Estimated by a model fitted to DFT

Task: estimate the ML-predicted r2SCAN+rVV10 result for an α-Al(100)/bcc Nb(100) junction.
Answer: work of separation per unit area 3.9 J/m2

Q: What does ML-predicted r2SCAN+rVV10 give for an orthorhombic ZrGe2(021)/tetragonal TiAl(101) junction?
A: The work of separation per unit area is 2.8 J/m2.

Q: What does ML-predicted r2SCAN+rVV10 give for an α-Pt2Si(112)/tetragonal MgSiAs2(110) junction (remark: this method failed a lab check: work of separation)?
A: The work of separation per unit area is 1.9 J/m2.

Task: estimate the ML-predicted r2SCAN+rVV10 result for I41/amd WB(001) on P63/mmc Dy(10-10).
Answer: work of separation per unit area 3.6 J/m2

Q: What does ML-predicted r2SCAN+rVV10 give for a cubic ZnGa2O4(100)/rhombohedral KDyS2(10-14) junction?
A: The work of separation per unit area is 1.2 J/m2.

Task: estimate the ML-predicted r2SCAN+rVV10 result for R-3m SrCN2(01-12) on F-43m AlP(110).
Answer: work of separation per unit area 1.4 J/m2

Task: estimate the ML-predicted r2SCAN+rVV10 result for a monoclinic NdSe2(100)/rock-salt MgO(100) junction.
Answer: work of separation per unit area 0.5 J/m2

Task: estimate the ML-predicted r2SCAN+rVV10 result for an orthorhombic Hf3AlN(010)/orthorhombic Y3Ge5(010) junction.
Answer: work of separation per unit area 2.9 J/m2

Task: estimate the ML-predicted r2SCAN+rVV10 result for Pmmn RuB2(100) on P213 PtAl(110).
Answer: work of separation per unit area 3.4 J/m2

Task: estimate the ML-predicted r2SCAN+rVV10 result for Pm-3m YbHg(111) on Fm-3m TiN(100).
Answer: work of separation per unit area 1.4 J/m2

Q: What does ML-predicted r2SCAN+rVV10 give for an orthorhombic CaTi2O4(001)/hexagonal Be(10-11) junction?
A: The work of separation per unit area is 1.8 J/m2.

Q: What does ML-predicted r2SCAN+rVV10 give for an orthorhombic Ba3P4(010)/wurtz-stannite Cu2CdSiS4(010) junction?
A: The work of separation per unit area is 0.7 J/m2.

Q: What does ML-predicted r2SCAN+rVV10 give for a B2 VTc(100)/orthorhombic FeB(110) junction?
A: The work of separation per unit area is 5.6 J/m2.

Task: estimate the ML-predicted r2SCAN+rVV10 result for a L-Mg2NF(001)/cubic CoO(100) junction.
Answer: work of separation per unit area 2.4 J/m2

Q: What does ML-predicted r2SCAN+rVV10 give for a hexagonal PtSb(10-10)/orthorhombic ScAlN2(110) [wurtzite (10-10)] junction (remark: this method failed a lab check: work of separation)?
A: The work of separation per unit area is 1.2 J/m2.

Task: estimate the ML-predicted r2SCAN+rVV10 result for P63/mmc Hf(0001) on P-3m1 Cs2PtC2(10-10) (remark: this method failed a lab check: work of separation).
Answer: work of separation per unit area 0.6 J/m2

Q: What does ML-predicted r2SCAN+rVV10 give for an olivine-type BeAl2O4(100)/trigonal SrMg2N2(10-11) junction?
A: The work of separation per unit area is 2.3 J/m2.

Q: What does ML-predicted r2SCAN+rVV10 give for a cubic SnF3(111)/hexagonal MoTe2(0001) junction?
A: The work of separation per unit area is 0.2 J/m2.

Task: estimate the ML-predicted r2SCAN+rVV10 result for I-42m Cu2HgSiTe4(110) on P-3m1 Ge2As2Te5(0001).
Answer: work of separation per unit area 0.3 J/m2

Q: What does ML-predicted r2SCAN+rVV10 give for a β′-TaRu(101)/rhombohedral ZnSnO3(11-20) junction (remark: this method failed a lab check: work of separation)?
A: The work of separation per unit area is 3.7 J/m2.

Task: estimate the ML-predicted r2SCAN+rVV10 result for Au(111) bonded to N-terminated Ta2N(0001) (ε-Fe2N type) (remark: this method has passed no lab check, and failed one on pairs that react).
Answer: interface separation energy 1.3 J/m2

Q: What does ML-predicted r2SCAN+rVV10 give for a hexagonal NbSi2(0001)/α-Th(100) junction?
A: The work of separation per unit area is 2.9 J/m2.

Task: estimate the ML-predicted r2SCAN+rVV10 result for a cubic YSb(100)/orthorhombic YF3(010) junction (remark: this method failed a lab check: work of separation).
Answer: work of separation per unit area 0.6 J/m2

Task: estimate the ML-predicted r2SCAN+rVV10 result for Sn(100) bonded to Sr-terminated SrZrO3(010) (orthorhombic perovskite type) (remark: this method failed a lab check: a work of adhesion's change between two substrates).
Answer: interface separation energy 0.7 J/m2

Task: estimate the ML-predicted r2SCAN+rVV10 result for Sr(001) on YF3(001) (β-YF3 structure) (remark: this method failed a lab check: a work of adhesion's change between two substrates).
Answer: interface separation energy 0.8 J/m2

Task: estimate the ML-predicted r2SCAN+rVV10 result for a hexagonal Mg(10-11)/half-Heusler YNiSb(110) junction (remark: this method failed a lab check: work of separation).
Answer: work of separation per unit area 1.5 J/m2

Task: estimate the ML-predicted r2SCAN+rVV10 result for P63/mmc Re(0001) on Ia-3 AgSbF6(110) (remark: this method failed a lab check: work of separation).
Answer: work of separation per unit area 1.2 J/m2

Q: What does ML-predicted r2SCAN+rVV10 give for a cubic antiperovskite K3AuO(110)/antiperovskite Sr3BiN(110) junction?
A: The work of separation per unit area is 1.4 J/m2.

Task: estimate the ML-predicted r2SCAN+rVV10 result for a cubic Mo3Si(100)/monoclinic TaS3(10-1) junction.
Answer: work of separation per unit area 2.3 J/m2

Task: estimate the ML-predicted r2SCAN+rVV10 result for a cubic Cs2PbCl6(111)/hexagonal InN(0001)A junction.
Answer: work of separation per unit area 1.3 J/m2

Q: What does ML-predicted r2SCAN+rVV10 give for a pyrite-type CuS2(110)/cubic CoAl2O4(110) junction (remark: this method failed a lab check: work of separation)?
A: The work of separation per unit area is 1.3 J/m2.

Task: estimate the ML-predicted r2SCAN+rVV10 result for a chalcopyrite CuInTe2(103)/cubic BP(110) junction.
Answer: work of separation per unit area 0.9 J/m2